| Formula | Space group | Case | Theory | Result |
|---|---|---|---|---|
| WMoOS3 | P3m1 | - | ML-r²SCAN+rVV10 and r²SCAN | average LO phonon energy 50.8 meV |
| InCd2TlTe4 | I-42m | - | ML-r²SCAN | E-modulus 27.5 GPa |
| PtPdHf | P3m1 | - | ML-r²SCAN | ε_2^inter(1 eV) 21.7 |
| Y2Ni3RuSi4 | P-4m2 | - | ML-r²SCAN | R(633 nm) 51.3 % |
| Ga5PtCuSr | Imm2 | - | ML-r²SCAN | R(650 nm) 65.6 % |
| PbAg2I3Br | Cm | - | ML-r²SCAN+rVV10 shifted to the HSE06 gap | 589 nm absorption coefficient due to k-conserving transitions 0.0 per μm |
| YPd4Al8 | I4/mmm | - | ML-r²SCAN | 400–700 nm absorption cross section per volume of a sphere in water in the small-particle limit 15.0 μm²/μm³ |
| CsNbF10(01-4) slab | P-1 | - | ML-r²SCAN+rVV10 | occupied surface-state energy relative to the VBM 0.208 eV |
| RhZn2YRb2Cl12 | P312 | - | ML-HSE | estimated SOC-corrected band gap 3.77 eV |
| Zn2Tl6Mg9Te13O | Pna21 | - | ML-r²SCAN+rVV10 | E-modulus 32.3 GPa |
| La3C | Immm | - | ML-r²SCAN+rVV10 | phonon contribution to the Helmholtz free energy (T = 100 K) 16.2 meV per atom |
| RhF3 | R-3c | T = 300 K | ML-r²SCAN | percentage of the inverse lifetime of heat-carrying phonons due to four-phonon collisions 7.9 |
| ScB | I41/amd | - | ML-r²SCAN | largest phonon band gap 72 cm-1 |
| Ag2AsAlSe4 | I-4 | - | ML-r²SCAN+rVV10 and r²SCAN | largest piezoelectric energy harvesting (PEH) figure of merit 2.45 GPa |
| RhPSe | Pmn21 | - | ML-r²SCAN shifted to the HSE06 gap | 589 nm absorption coefficient due to k-conserving transitions 14.4 per μm |
| HfLi2N2 | P-3m1 | - | ML-r²SCAN shifted to the HSE06 gap | refractive index perpendicular to the c axis at 589 nm 2.70 |
| FeRu5Si2 | P-3m1 | - | ML-r²SCAN | Poisson's ratio σ 0.287 |
| Mo3BePdO8 | P3m1 | - | ML-HSE | net magnetization 0.000 μ_B/atom |
| Pb2GeP4S10 | P42/mbc | - | ML-r²SCAN+rVV10 and r²SCAN | Fröhlich coupling constant α for electrons 2.42 |
| AuPdMg2 | Fm-3m | - | ML-r²SCAN | SOC-corrected formation energy -0.67 eV per atom |
| Mg4Zr2HfSb2 | C2 | - | ML-r²SCAN | ε_2^inter(1.5 eV) 20.8 |
| InCa2SbN2 | P4mm | - | ML-r²SCAN | bulk modulus 67 GPa |
| monoclinic ScNbO4 (110) grown on cubic C (100) | - | - | ML-r²SCAN+rVV10 | interface dipole -1.82 eV |
| ScNbGa14 | Cm | - | ML-r²SCAN | −ε_1/ε_2 at 633 nm 0.31 |